Estimated by a model fitted to DFT

| compound | space group | system | theory | result |
|---|---|---|---|---|
| α-Al2O3 | R-3c | Ge on Al's site next to Te on O's site | surrogate HSE | E_b (positive if bound) for Fermi level in the middle of the gap 0.67 eV |
| β-gallium(III) oxide | #12 | (Ba_Ga–O_Ga) defect complex | ML-HSE | E_b (positive if bound) for Ba_Ga (q = 0) + O_Ga (q = +2) -> (Ba_Ga–O_Ga) (q = +2) 1.71 eV |
| 4H-silicon carbide | - | (N_C–Cr_i) defect complex | surrogate HSE | E_b (positive if bound) for N_C (q = +1) + Cr_i (q = +2) -> (N_C–Cr_i) (q = +3) -1.02 eV |
| monoclinic HfO2 | P21/c | Cu on Hf's site next to In on Hf's site | surrogate HSE | E_b (positive if bound) for Cu_Hf (q = 0) + In_Hf (q = 0) -> (Cu_Hf–In_Hf) (q = 0) 0.98 eV |
| tetragonal SrTiO3 | I4/mcm | La on Ti's site next to Si on O's site | ML-HSE | E_b (positive if bound) for La_Ti (q = -1) + Si_O (q = +2) -> (La_Ti–Si_O) (q = +1) 0.51 eV |
| zinc-blende InP | F-43m | Be on In's site next to Si on P's site | surrogate HSE | E_b (positive if bound) for Be_In (q = -1) + Si_P (q = -1) + 4 h⁺ -> (Be_In–Si_P) (q = +2) 0.61 eV |
| HfSiO4 | I41/amd | K on Si's site next to Sn on Hf's site | ML-HSE | E_b (positive if bound) for K_Si (q = 0) + Sn_Hf (q = 0) -> (K_Si–Sn_Hf) (q = 0) 0.89 eV |
| beta-Si3N4 | P63/m | In on Si's site next to La on Si's site | ML-predicted HSE | E_b (positive if bound) for neutral defects 0.8 eV |
| zinc-blende GaAs | F-43m | Sn on Ga's site next to interstitial Cr | ML-predicted HSE | E_b (positive if bound) for neutral defects 0.1 eV |
| monoclinic ZrO2 | P21/c | Si on Zr's site next to W on Zr's site | ML-estimated HSE | E_b (positive if bound) for Si_Zr (q = 0) + W_Zr (q = +2) -> (Si_Zr–W_Zr) (q = +2) 0.68 eV |
| cubic gallium antimonide | - | (La_Ga–P_Ga) defect complex | ML-predicted HSE | E_b (positive if bound) for Fermi level in the middle of the gap 0.23 eV |
| C | Fd-3m | B on C's site next to a vacancy of C | ML-HSE | E_b (positive if bound) for B_C (q = -1) + V_C (q = +1) -> (B_C–V_C) (q = 0) 3.13 eV |
| zinc-blende aluminum arsenide | #216 | (C_As–K_Al) defect complex | estimated HSE | E_b (positive if bound) for C_As (q = -1) + K_Al (q = +2) -> (C_As–K_Al) (q = +1) 1.22 eV |
| HZO | #7 | (Be_Zr–Na_Hf) defect complex, an ordered alloy | ML-HSE | E_b (positive if bound) for Fermi level at the host's own trapped hole's level 1.33 eV |
| disilicon dinitride oxide | #36 | (Ca_Si–V_Si) defect complex | ML-predicted HSE | E_b (positive if bound) for Ca_Si (q = 0) + V_Si (q = 0) -> (Ca_Si–V_Si) (q = 0) 3.5 eV |
| CuAu-I ordered InGaAs2 | - | (Hf_Ga–Zn_Ga) defect complex, an ordered alloy | ML-HSE | E_b (positive if bound) for Fermi level at the valence band maximum 0.29 eV |
| rutile GeO2 | P42/mnm | Si on Ge's site next to W on Ge's site | ML-estimated HSE | E_b (positive if bound) for Si_Ge (q = 0) + W_Ge (q = +1) -> (Si_Ge–W_Ge) (q = +1) 0.09 eV |
| wurtzite gallium nitride | #186 | (P_N–Y_Ga) defect complex | ML-estimated HSE | E_b (positive if bound) for P_N (q = +1) + Y_Ga (q = 0) + 4 h⁺ -> (P_N–Y_Ga) (q = +5) 0.24 eV |
| wurtzite BeO | P63mc | Ni on Be's site next to interstitial Cu | ML-estimated HSE | E_b (positive if bound) for Fermi level at the conduction band minimum 0.13 eV |
| wurtzite zinc oxide | - | (Mn_Zn–Zn_i) defect complex | ML-predicted HSE | E_b (positive if bound) for neutral defects 1.11 eV |
| α-quartz SiO2 | P3221 | P on O's site next to a vacancy of Si | ML-estimated HSE | E_b (positive if bound) for P_O (q = +1) + V_Si (q = 0) -> (P_O–V_Si) (q = +1) 8.31 eV |
| InGaZnO4 | P2/m | Hf on Zn's site next to Mg on Zn's site, an ordered alloy | surrogate HSE | E_b (positive if bound) for Fermi level in the middle of the gap 0.08 eV |
| 2H-tungsten diselenide | - | (Cu_i–Na_i) defect complex | ML-HSE | E_b (positive if bound) for Fermi level in the middle of the gap -0.31 eV |
| diamond-cubic germanium | #227 | (P_Ge–Zn_Ge) defect complex | surrogate HSE | E_b (positive if bound) for P_Ge (q = +1) + Zn_Ge (q = -2) -> (P_Ge–Zn_Ge) (q = -1) 0.9 eV |